Machine-learning estimates, not calculations

ML-estimated r²SCAN+rVV10 predicts that Ti₂AlC (0001) [P6₃/mmc]/GdGaO₃ (110) [Pnma] (remark: this method failed a lab check: work of separation) has a work of separation of 3.3 J/m².
ML-estimated r²SCAN+rVV10 gives Cmcm ScGe(111) on P-3m1 Nd2O3(0001) (remark: this method failed a lab check: work of separation) a work of separation of 1.3 J/m².
ML-estimated r²SCAN+rVV10 gives W (100) [Pm3̄n]/BeTe (100) [F4̄3m] (remark: this method failed a lab check: work of separation) a work of separation of 2.4 J/m².
ML-estimated r²SCAN+rVV10 predicts that Fdd2 Ba3P4(010) on P63mc CdBr2(0001) [4H polytype] has a work of separation of 0.4 J/m².
ML-estimated r²SCAN+rVV10 predicts that Al (100) [Fm3̄m]/Cd (101̄1) [P6₃/mmc] has a work of separation of 1.5 J/m².
ML-estimated r²SCAN+rVV10 predicts that NbN (100) [Fm3̄m]/CsBr (100) [Pm3̄m] (remark: this method failed a lab check: work of separation) has a work of separation of 0.5 J/m².
ML-estimated r²SCAN+rVV10 predicts that TbZn (110) [Pm3̄m]/Al (111) [Fm3̄m] has a work of separation of 2 J/m².
ML-estimated r²SCAN+rVV10 predicts that TiH₂ (112) [I4/mmm]/KMgF₃ (100) [Pm3̄m] (remark: this method failed a lab check: work of separation) has a work of separation of 0.7 J/m².
ML-estimated r²SCAN+rVV10 gives Nb₂B₃ (010) [Cmcm]/V₃S (110) [I4̄2m] a work of separation of 4.8 J/m².
ML-estimated r²SCAN+rVV10 predicts that CaAg (001) [Cmcm]/Rh (110) [Fm3̄m] has a work of separation of 3.1 J/m².
ML-estimated r²SCAN+rVV10 gives Sb (0001) [R3̄m]/CdSe (112̄0) [P6₃mc] (remark: this method failed a lab check: work of separation) a work of separation of 0.3 J/m².
ML-estimated r²SCAN+rVV10 predicts that LaZn (110) [Pm3̄m]/MgCl₂ (0001) [P3̄m1] (remark: this method failed a lab check: work of separation) has a work of separation of 0.3 J/m².
ML-estimated r²SCAN+rVV10 predicts that Hf₃Ge₂ (111) [P4/mbm]/Re (101̄1) [P6₃/mmc] has a work of separation of 4.6 J/m².
ML-estimated r²SCAN+rVV10 gives Co₂FeAl (111) [Fm3̄m]/Ni₃N (0001) [P6₃22] a work of separation of 4.1 J/m².
ML-estimated r²SCAN+rVV10 gives YCo₅ (0001) [P6/mmm]/Ca (111) [Fm3̄m] a work of separation of 2.7 J/m².
ML-estimated r²SCAN+rVV10 predicts that Pm-3m BaMoO3(111) on P6222 TaGe2(0001) has a work of separation of 2.9 J/m².